compound & space group & method & Drude plasma energy (maximum over directions) [eV] \\
\hline
Ca$_{8}$ZnPd$_{2}$ & C2/m & ML-r²SCAN & 2.89 \\
Ho$_{3}$Zr$_{2}$Cu$_{4}$SO$_{2}$ & P$\bar{6}$m2 & ML-r²SCAN & 3.29 \\
AlMgInSn & Pmmm & ML-r²SCAN & 9.26 \\
Sc5Ni2Cu & I4/mcm & ML-r²SCAN & 2.21 \\
CaK$_{2}$AlTe$_{4}$ & I$\bar{4}$2m & ML-r²SCAN & 2.36 \\
CoZnS4 & P2/m & ML-r²SCAN & 3.33 \\
MgV$_{4}$Si$_{6}$ & I$\bar{4}$2m & ML-r²SCAN & 1.81 \\
LaCuGa$_{6}$ & P4/mmm & ML-r²SCAN & 4.98 \\
Sc5GaCu4 & P4/mmm & ML-r²SCAN & 4.65 \\
YRu$_{2}$Bi$_{2}$ & Fddd & ML-r²SCAN & 2.60 \\
Au$_{5}$Ga$_{2}$Sn & Immm & ML-r²SCAN & 7.09 \\
YRhAu4 & C2/m & ML-r²SCAN & 4.26 \\
Sc$_{5}$Rh$_{3}$ & P6$_{3}$/mcm & ML-r²SCAN & 2.54 \\
BaSr3Zn2 & Ima2 & ML-r²SCAN & 2.41 \\
ScFe$_{2}$SiC & P3m1 & ML-r²SCAN & 2.46 \\
Pt$_{2}$Cu$_{3}$ & R$\bar{3}$m & ML-r²SCAN & 7.75 \\
ZrBa2Sn3 & C2/m & ML-r²SCAN & 1.61 \\
La2Hf4ScCN4 & C2 & ML-r²SCAN & 3.28 \\
Ca$_{3}$PuIn$_{3}$Sb$_{6}$P & P4/nmm & ML-r2SCAN+rVV10 & 3.54 \\
Ag6Ga & R-3 & ML-r²SCAN & 7.65 \\
CeMg3 & P63/mmc & ML-r²SCAN & 2.49 \\
NaSrSn$_{4}$Pd$_{3}$Rh & P$\bar{4}$m2 & ML-r²SCAN & 5.18 \\
Ti$_{5}$NbCu$_{4}$ & R$\bar{3}$ & ML-r²SCAN & 2.92 \\
SrLaBi$_{2}$ & R$\bar{3}$m & ML-r2SCAN+rVV10 & 3.09 \\
PbEuMn$_{2}$O$_{6}$ & P4/mmm & ML-r2SCAN+U & 2.41 \\
Zn₂Au₂Dy & P4/nmm, tetragonal & ML-r²SCAN & 6.15 \\
Ta5VMn6 & Immm & ML-r²SCAN & 4.43 \\
Ba$_{2}$LiZn$_{2}$Pd & P$\bar{6}$m2 & ML-r2SCAN+rVV10 & 4.04 \\
Mg$_{3}$CaGa$_{8}$ & P3m1 & ML-r²SCAN & 5.91 \\
TaMoRhPt & Pmmm & ML-r²SCAN & 6.55 \\
SnScSb & Cm & ML-r²SCAN & 4.85 \\
Sr$_{2}$Rh$_{6}$GeAs & C2/m & ML-r²SCAN & 2.96 \\